KFe2Al9 [P6/mmm] was studied in ML-DFT (r2SCAN), where its elastic shear modulus equals 50 GPa.

Within ML-r2SCAN+rVV10, ordered RbIn0.5Al0.5Se2 [I-4] is found to have an elastic shear modulus of 10.7 GPa.

LiCdP [F-43m] was studied in ML-r2SCAN+rVV10, where its elastic shear modulus equals 40.8 GPa.

Within ML-DFT (r2SCAN), CdInPTe [P2_1/c] is found to have an elastic shear modulus of 19.6 GPa.